Estimated by a model fitted to DFT

Cs2S3(010)/Si(100) by estimated r²SCAN+rVV10 => work of interfacial separation 0.9 J/m2
TaSe3(10-2)/RbHoS2(0001) by estimated r²SCAN+rVV10 (remark: this method failed a lab check: work of separation) => work of interfacial separation 0.3 J/m2
PtCoO2(0001)/monoclinic MoO2(010) by estimated r²SCAN+rVV10 => work of interfacial separation 3.6 J/m2
LaPd3(110)/β-Co(111) by estimated r²SCAN+rVV10 => work of interfacial separation 3 J/m2
Zr2Ni(211)/In(110) by estimated r²SCAN+rVV10 => work of interfacial separation 3 J/m2
TbMg(110)/BaZnOS(110) by estimated r²SCAN+rVV10 (remark: this method failed a lab check: work of separation) => work of interfacial separation 2.2 J/m2
hexagonal Co(10-10)/IrGe4(0001) by estimated r²SCAN+rVV10 => work of interfacial separation 3.1 J/m2
RuB2(110)/ScPt3(110) by estimated r²SCAN+rVV10 => work of interfacial separation 4.5 J/m2
Ti5Al2C3(0001)/MgBe2N2(0001) by estimated r²SCAN+rVV10 (remark: this method failed a lab check: work of separation) => work of interfacial separation 3.3 J/m2
Ac(110)/TiO2(112) (I41/amd) by estimated r²SCAN+rVV10 (remark: this method failed a lab check: work of separation) => work of interfacial separation 1.6 J/m2
Ta(110)/spinel-type ZnAl2O4(001) stack by estimated r²SCAN+rVV10 (remark: this method failed a lab check: a work of adhesion's change between two substrates) => work of separation (WoS) 1.7 J/m2
ThIr5(11-21)/ErMg(111) by estimated r²SCAN+rVV10 => work of interfacial separation 4.3 J/m2